crystal & symmetry & theory & direct-transition absorption onset at α = 10 × 10⁴ cm⁻¹ [eV] \\
\hline
Zr$_{2}$ON$_{2}$ & P1, No. 1 & ML-r2SCAN shifted to the HSE06 gap & 3.54 \\
Ba(BF$_{4}$)$_{2}$ & Pnn2, No. 34 & ML-r2SCAN shifted to the HSE06 gap & 10.62 \\
Rb$_{3}$U$_{2}$O$_{5}$F$_{2}$ & Pm, No. 6 & ML-r2SCAN+U shifted to the HSE06 gap & 3.90 \\
NaPbScCl$_{6}$ & P321, No. 150 & ML-r2SCAN+U+rVV10 shifted to the HSE06 gap & 4.98 \\
K2RbScF6 & Fm-3m & ML-r2SCAN shifted to the HSE06 gap & 9.50 \\
Fr6K6B3AsP6 & C2/m & ML-r2SCAN+rVV10 shifted to the HSE06 gap & 2.56 \\
K$_{2}$Zn$_{2}$Te$_{2}$S & C2/m, No. 12 & ML-r2SCAN+rVV10 shifted to the HSE06 gap & 3.46 \\
NaNiBO3 & P-6 & ML-r2SCAN+U shifted to the HSE06 gap & 5.43 \\
C$_{8}$H$_{20}$Fe$_{4}$Os$_{2}$O$_{18}$P$_{4}$ & P$\bar{1}$, No. 2 & ML-r2SCAN+rVV10 shifted to the HSE06 gap & 3.88 \\
NbGaAg$_{2}$B$_{6}$S$_{13}$ & P$\bar{3}$1c, No. 163 & ML-r2SCAN shifted to the HSE06 gap & 1.98 \\
EuY$_{2}$F$_{8}$ & Cm, No. 8 & ML-r2SCAN shifted to the HSE06 gap & 6.13 \\
CH$_{4}$MoN$_{2}$O$_{4}$ & P2/c, No. 13 & ML-r2SCAN+rVV10 shifted to the HSE06 gap & 4.77 \\
Ge$_{2}$Se$_{3}$ & Pnma, No. 62 & ML-r2SCAN+rVV10 shifted to the HSE06 gap & 1.61 \\
Ba3CuBr8 & I4/mmm & ML-r2SCAN+rVV10 shifted to the HSE06 gap & 2.11 \\
Na3Mg12Si6As17 & P42/nbc & ML-r2SCAN shifted to the HSE06 gap & 2.64 \\
FrRb$_{3}$K$_{2}$I$_{6}$ & C2/m, No. 12 & ML-r2SCAN shifted to the HSE06 gap+SOC & 5.33 \\
TlAlSiS$_{4}$ & Pnma, No. 62 & ML-r2SCAN+rVV10 shifted to the HSE06 gap & 4.27 \\
C$_{6}$H$_{4}$Cl$_{2}$N$_{2}$O & C2/c, No. 15 & ML-r2SCAN+rVV10 shifted to the HSE06 gap & 4.35 \\
CdAs$_{2}$O$_{6}$ & P$\bar{3}$1m, No. 162 & ML-r2SCAN shifted to the HSE06 gap & 5.54 \\
Sr$_{13}$Bi$_{6}$W$_{2}$O$_{10}$ & P2$_{1}$/c, No. 14 & ML-r2SCAN shifted to the HSE06 gap & 1.78 \\
SbAsN4 & I41md & ML-r2SCAN shifted to the HSE06 gap & 2.59 \\
Hf$_{3}$MoN$_{6}$ & Cmc2$_{1}$, No. 36 & ML-r2SCAN shifted to the HSE06 gap & 3.12 \\
Bi$_{2}$Se$_{2}$O & P$\bar{1}$, No. 2 & ML-r2SCAN+rVV10 shifted to the HSE06 gap & 2.17 \\
Y$_{2}$H$_{5}$C$_{3}$N$_{3}$O$_{4}$F & P1, No. 1 & ML-r2SCAN+rVV10 shifted to the HSE06 gap & 6.02 \\